These calculated values have been blurred a little, so none is exact

Task: estimate the approximate HSE06 result for Be_La + V_La complex with charge -4 in La2O3 (hexagonal) (remark: The guest and the vacancy have formal charges of one sign, so they may repel, and be kept together only by the definition).
Answer: activation energy for migration (within the (0 0 1) plane) 0.84 eV

Q: What does approximate HSE06 give for diffusing Si interstitials carrying total charge 0 in diamond (unpaired electrons: 2) (remark: If the spin changes on the way, to 0 unpaired electrons, the barrier in r2SCAN could be as low as 4.75 eV; If the spin changes on the way, to 0 unpaired electrons, the barrier in HSE06 could be as low as 4.83 eV, or lower if opposite spins part)?
A: The migration barrier (in all three dimensions) is 7.16 eV.

Q: What does approximate r2SCAN give for S migration by the vacancy mechanism in AlAs (F-43m) (zinc-blende, on As's site, paired with a vacancy of As, charge +2) (remark: The guest and the vacancy have formal charges of one sign, so they may repel, and be kept together only by the definition)?
A: The rate-limiting migration barrier (in all three dimensions) is 2.36 eV.

Task: estimate the approximate r2SCAN result for the Ag_Zr–V_Zr complex in ZrN (rock-salt).
Answer: migration energy (in all three dimensions) 3.31 eV

Q: What does approximate r2SCAN give for P_As bound to a nearest-neighbour As vacancy in the +1 charge state in InGaAs2 (P-4m2) (ordered zinc-blende)?
A: The energy barrier for diffusion (excluding formation) (within the (0 0 1) plane) is 2.78 eV.

Q: What does approximate HSE06 give for Ni in interstitial configuration carrying total charge 0 in Al2O3 (R-3c) (corundum)?
A: The migration barrier (in all three dimensions) is 1.82 eV.

Q: What does approximate r2SCAN give for Se_Si–V_Si pair with charge -2 in 4H-SiC?
A: The kinetic barrier to long-range diffusion (within the (0 0 1) plane) is 5.48 eV.

Q: What does approximate r2SCAN give for migration of interstitial Ta in HfO2 (Pca21) (polar orthorhombic, charge +2, unpaired electrons: 1) (remark: r2SCAN's barrier changed by +0.33 eV from the smaller supercell to the larger, so it may not be converged in the cell's size)?
A: The migration energy (along [0 0 1]) is 1.91 eV.

Q: What does approximate r2SCAN give for Be in interstitial configuration [+2] in zinc-blende GaSb (remark: r2SCAN's barrier changed by +0.40 eV from the smaller supercell to the larger, so it may not be converged in the cell's size)?
A: The migration enthalpy (in all three dimensions) is 0.55 eV.

Q: What does approximate r2SCAN give for the B interstitial, q = +3 in TiO2 (P42/mnm) (rutile)?
A: The rate-limiting migration barrier (along [0 0 1]) is 0.63 eV.

Q: What does approximate r2SCAN give for vacancy-assisted F on O sites (with V_O) carrying total charge +1 in HfSiO4 (I41/amd) (zircon-type)?
A: The migration barrier (in all three dimensions) is 4.46 eV.

Task: estimate the approximate r2SCAN result for Cu atom at an interstitial site, q = +2 in SnO2 (rutile, unpaired electrons: 1).
Answer: migration barrier (along [0 0 1]) 0.51 eV

Q: What does approximate r2SCAN give for the Fe interstitial carrying total charge 0 in rhombohedral LaAlO3 (remark: At the highest saddle the closed shell isn't the lowest electronic state; If the spin changes on the way, to 2 unpaired electrons, the barrier in r2SCAN could be as low as 1.96 eV; If the spin changes on the way, to 2 unpaired electrons, the barrier in HSE06 could be as low as 1.80 eV)?
A: The migration barrier (in all three dimensions) is 2.41 eV.

Task: estimate the approximate HSE06 result for migration of interstitial F in MgO (Fm-3m) (rock-salt, charge -1).
Answer: migration barrier (in all three dimensions) 1.02 eV

Q: What does approximate r2SCAN give for the interstitial Ta atom in the +2 charge state in BN (F-43m) (zinc-blende, unpaired electrons: 1)?
A: The migration enthalpy (in all three dimensions) is 2.65 eV.

Q: What does approximate r2SCAN give for Ge migration by the interstitial mechanism in ZnO (P63mc) (wurtzite, charge +4) (remark: In r2SCAN a form with the displaced host atom further from the guest, or the host further rearranged, lies up to 0.5 eV below the lowest compact form)?
A: The energy barrier for diffusion (excluding formation) (within the (0 0 1) plane) is 1.58 eV.

Task: estimate the approximate r2SCAN result for In_Co bound to a nearest-neighbour Co vacancy in fluorite-type CoSi2.
Answer: migration barrier (in all three dimensions) 2.41 eV

Task: estimate the approximate r2SCAN result for Fe interstitial carrying total charge +2 in β-Ga2O3 (unpaired electrons: 4).
Answer: energy barrier for diffusion (excluding formation) (along [0 1 0]) 0.32 eV

Q: What does approximate r2SCAN give for interstitial Ga in charge state +1 in Y2O3 (Ia-3) (bixbyite)?
A: The migration energy (in all three dimensions) is 0.72 eV.

Q: What does approximate r2SCAN give for interstitially diffusing C in charge state +4 in Hf0.5Zr0.5O2 in hafnia's polar orthorhombic form, with Hf and Zr in alternate (001) planes?
A: The hopping barrier for long-range diffusion (along [1 0 0]) is 1 eV.

Q: What does approximate r2SCAN give for Ge(i) in charge state 0 in Si3N4 (P63/m) (β-phase)?
A: The migration enthalpy (along [0 0 1]) is 0.84 eV.

Q: What does approximate r2SCAN give for As(Ge) diffusing via V(Ge) in charge state -2 in Ge (Fd-3m) (diamond-cubic, unpaired electrons: 1) (remark: At the lowest form or the saddle a carrier is only weakly bound, and spreads over much of the supercell; The program warned of excitonic_instability at the lowest form or on the highest hop, so an electronic state may not be the lowest)?
A: The kinetic barrier to long-range diffusion (in all three dimensions) is 0.61 eV.

Q: What does approximate r2SCAN give for the interstitial Cl atom in the -1 charge state in LiTaO3 (R3c) (rhombohedral) (remark: In r2SCAN another form that isn't compact lies up to 0.3 eV below the one that the barrier counts from)?
A: The energy barrier for diffusion (excluding formation) (in all three dimensions) is 0.99 eV.

Task: estimate the approximate HSE06 result for N_S with a neighbouring V_S in charge state +1 in WS2 (bulk 2H).
Answer: energy barrier for diffusion (excluding formation) (within the (0 0 1) plane) 3.35 eV

Q: What does approximate r2SCAN give for interstitial Li atoms [+1] in cuprite Cu2O?
A: The activation energy for migration (in all three dimensions) is 0.64 eV.

Task: estimate the approximate r2SCAN result for Al substituting Mo and migrating via a Mo vacancy in bcc Mo.
Answer: migration barrier (in all three dimensions) 1.01 eV

Task: estimate the approximate HSE06 result for migration of interstitial Hf in ZnSe (F-43m) (zinc-blende, charge +2).
Answer: migration barrier (in all three dimensions) 0.34 eV

Task: estimate the approximate r2SCAN result for vanadium migration by the interstitial mechanism in InP (F-43m) (zinc-blende, charge +3, unpaired electrons: 2) (remark: The program warned of excitonic_instability at the lowest form or on the highest hop, so an electronic state may not be the lowest).
Answer: migration barrier for 3D percolation 1.22 eV

Task: estimate the approximate r2SCAN result for substitutional Al on the Rh sublattice diffusing with a Rh vacancy in fcc Rh.
Answer: migration barrier (in all three dimensions) 1.79 eV

Q: What does approximate HSE06 give for Ti substituting Ca and migrating via a Ca vacancy [0] in CaF2 (fluorite-type)?
A: The migration energy (in all three dimensions) is 1.38 eV.

Q: What does approximate r2SCAN give for interstitially diffusing Li in the +1 charge state in monoclinic ZrO2?
A: The migration energy (within the (1 0 0) plane) is 1.02 eV.

Task: estimate the approximate HSE06 result for the Fe_Ga-V_Ga pair with charge -3 in GaN (P63mc) (wurtzite, unpaired electrons: 5).
Answer: migration barrier (within the (0 0 1) plane) 1.62 eV